# Approximate values from a learned model for known or invented materials

We ran ML-r2SCAN with HSE06's shift on amorphous ZrO2–BaO–Nb2O5 (68.5 mol% ZrO2, 22.8 mol% BaO, 8.7 mol% Nb2O5) (remark: a learned potential made the glass; this method failed a lab check) and found that its estimated Tauc gap is 4.76 eV.